# A fitted model's guesses for possibly hypothetical materials (not calculations)

The (101) surface of Li2NiF4 in Imma (from the bulk band edges) was studied in ML-HSE06, where its ionization energy equals 7.12 eV.
RbNbF6(12-32) in No. 148 was studied in ML-r2SCAN, where its ionization energy equals 9.92 eV.
Within ML-r2SCAN+rVV10, LiPtH in No. 12 is found to have a formation energy of -0.43 eV/atom.
Mg3Sb4(N2H4)2(OH)2S8 in No. 2 was studied in ML-r2SCAN+rVV10 (remark: without LO-TO splitting), where its highest zone-center phonon frequency equals 3748 cm-1.
Within ML-HSE06+SOC, the In0.75Ga0.25As0.1875P0.8125/GaSb interface, pseudomorphic on InP(110) (remark: this method failed a lab check) is found to have a hole barrier from the first layer into the second of -1.16 eV.
Within ML-r2SCAN, the (012) surface of Zr4Sc2SbTe2I6 in Fmmm is found to have a work function of 3.83 eV.
Within ML-r2SCAN, without spin-orbit coupling, over all directions, CaLaCuSeS2 in No. 63 is found to have a mean electron effective mass of 0.90 m_e.
YFeIn2(10-1) in No. 11 was studied in ML-r2SCAN, where its surface energy equals 0.94 J/m2.